Estimates, from a fitted model

Columns: ML-estimated energy gap [eV]; ML-estimated enthalpy of formation [eV per atom]; ML-estimated thermal conductivity [W m⁻¹ K⁻¹]; ML-estimated static dielectric constant
ONiC<sub>4</sub>Cl<sub>4</sub>, 2.81 -0.36 2.7 3.5
R-3m Sb1.83Tb0.17Te3, 0.29 -0.23 1.0 170
Sc<sub>0.2</sub>Fe<sub>1.8</sub>O<sub>3</sub>, 2.11 -1.93 6.8 24
Al<sub>0.87</sub>Y<sub>0.13</sub>N, 4.87 -1.63 5.1 12
indium(III) chloride, 5.10 -1.40 1.7 6.4
MoBiGaO<sub>6</sub>, 3.02 -1.85 2.0 34
Li<sub>7.83</sub>Na<sub>0.17</sub>CeO<sub>6</sub>, 3.73 -2.38 4.4 12
Ba<sub>2</sub>Ni<sub>0.9</sub>Be<sub>0.1</sub>TeO<sub>6</sub>, 3.36 -2.25 2.5 14
TaK<sub>6</sub>As<sub>3</sub>O, 1.32 -0.89 0.78 10
MnYBa<sub>3</sub>S<sub>6</sub>, 2.08 -2.14 1.0 15
Rb2Ga3AgS6, 2.77 -1.06 0.8 8
RbCd4P3, 1.06 -0.30 1.9 17
Mo<sub>2</sub>BiEuO<sub>9</sub>, 3.06 -2.28 1.9 16
PtV<sub>2</sub>S<sub>6</sub>, 0.48 -0.76 13 21
In<sub>0.97</sub>Sb<sub>1.03</sub>S<sub>0.03</sub>, 0.25 -0.14 6.5 17
LiGd<sub>0.9</sub>Bi<sub>0.1</sub>O<sub>2</sub>, 4.51 -2.98 1.8 22